Estimated by a model fitted to DFT

Task: estimate the ML-hybrid DFT (HSE06) result for Ge on Si's site next to Te on Si's site in 4H-SiC (P63mc) (remark: shallow levels aren't counted).
Answer: (2+/1+) double donor level above the valence band 2.3 eV

Q: What does ML-estimated hybrid DFT (HSE06) give for interstitial C next to interstitial C in zinc-blende GaP (F-43m) (remark: shallow levels aren't counted)?
A: The (1+/0) donor level above the valence band is 0.16 eV.

Task: estimate the surrogate hybrid DFT (HSE06) result for La migration by the interstitial mechanism in ZnSe (F-43m) (zinc-blende, charge +3).
Answer: migration barrier 1.31 eV

Task: estimate the ML-estimated hybrid DFT (HSE06) result for fluorine on the oxygen site neighboring tellurium on the oxygen site in ordered Hf₀.₅Zr₀.₅O₂ (Pc) (an ordered alloy) (remark: shallow levels aren't counted).
Answer: (3+/1+) transition level above the valence band 1.84 eV

Q: What does ML-DFT (r2SCAN) give for diffusion of interstitial ruthenium in zinc oxide ZnO (q=+4)?
A: The migration barrier is 1.47 eV.

Task: estimate the surrogate hybrid DFT (HSE06) result for substitutional silver neighboring substitutional silver in Si.
Answer: association energy (E_F at midgap, positive means attraction) 1.71 eV

Q: What does ML-estimated DFT (r2SCAN) give for diffusion of interstitial hafnium in tetragonal SnO (q=+3)?
A: The migration barrier is 1.16 eV.

Task: estimate the ML-predicted hybrid DFT (HSE06) result for beryllium on the zinc site neighboring chlorine on the sulfur site in zinc-blende ZnS (F4̄3m).
Answer: association energy (neutral pair from neutral constituents, positive means attraction) 0.2 eV

Q: What does estimated DFT (r2SCAN) give for diffusion of the P_Al-V_Al complex in aluminum nitride AlN (q=-1)?
A: The migration barrier is 3.6 eV.

Task: estimate the ML-hybrid DFT (HSE06) result for yttrium on the silicon site neighboring a sodium interstitial defect in low quartz (SiO₂) (remark: shallow levels aren't counted).
Answer: (1+/0) donor level above the valence band 1.23 eV

Task: estimate the estimated hybrid DFT (HSE06) result for tungsten on the hafnium site neighboring a hafnium vacancy in ferroelectric orthorhombic HfO₂ (remark: shallow levels aren't counted).
Answer: (2+/1+) double donor level below the conduction band 5.12 eV

Task: estimate the surrogate hybrid DFT (HSE06) result for Se migration by the interstitial mechanism in SrTiO3 (I4/mcm) (tetragonal, charge 0).
Answer: migration barrier 1.27 eV

Q: What does ML-estimated hybrid DFT (HSE06) give for germanium on the zirconium site neighboring a nitrogen interstitial defect in monoclinic ZrO₂ (remark: shallow levels aren't counted)?
A: The (2+/1+) double donor level above the valence band is 2.04 eV.

Task: estimate the surrogate DFT (r2SCAN) result for diffusion of interstitial carbon in rhombohedral YOF (q=0).
Answer: migration barrier 1.35 eV

Q: What does surrogate hybrid DFT (HSE06) give for boron on the gallium site neighboring a cobalt interstitial defect in gallium nitride GaN (remark: shallow levels aren't counted)?
A: The (2+/1+) double donor level above the valence band is 1.54 eV.

Q: What does ML-hybrid DFT (HSE06) give for potassium on the boron site neighboring zirconium on the boron site in h-BN (P6₃/mmc)?
A: The association energy (E_F at the CBM, positive means attraction) is 0.13 eV.

Q: What does ML-hybrid DFT (HSE06) give for Ga on Ge's site next to interstitial Ni in diamond-cubic Ge (Fd-3m) (remark: shallow levels aren't counted)?
A: The (0/1−) acceptor level above the valence band is 0.28 eV.

Q: What does ML-predicted hybrid DFT (HSE06) give for Al on Zn's site next to Cd on Zn's site in ZnTe (F-43m)?
A: The association energy (Al_Zn¹⁺ + Cd_Zn⁰ → (Al_Zn–Cd_Zn)¹⁺, positive means attraction) is 0.09 eV.

Task: estimate the estimated hybrid DFT (HSE06) result for a carbon interstitial defect neighboring a fluorine interstitial defect in hexagonal La₂O₃.
Answer: association energy (Cᵢ⁰ + Fᵢ¹⁻ → (Cᵢ–Fᵢ)¹⁻, positive means attraction) 0.44 eV

Q: What does surrogate DFT (r2SCAN) give for Zr migration by the interstitial mechanism in WS2 (P63/mmc) (bulk 2H, charge +2)?
A: The migration barrier is 1.59 eV.

Task: estimate the estimated hybrid DFT (HSE06) result for carbon on the germanium site neighboring palladium on the silicon site in zinc-blende Si₀.₅Ge₀.₅ (an ordered alloy).
Answer: association energy (C_Ge⁰ + Pd_Si¹⁻ → (C_Ge–Pd_Si)¹⁻, positive means attraction) 0.47 eV

Q: What does ML-estimated DFT (r2SCAN) give for diffusion of interstitial iron in bixbyite In₂O₃ (q=0)?
A: The migration barrier is 0.82 eV.

Task: estimate the surrogate hybrid DFT (HSE06) result for Mg on Al's site next to interstitial Cl in θ-Al2O3 (C2/m).
Answer: association energy (E_F at the VBM, positive means attraction) 0.96 eV

Q: What does ML-predicted hybrid DFT (HSE06) give for magnesium on the indium site neighboring silicon on the phosphorus site in indium phosphide InP?
A: The association energy (neutral pair from neutral constituents, positive means attraction) is 0.09 eV.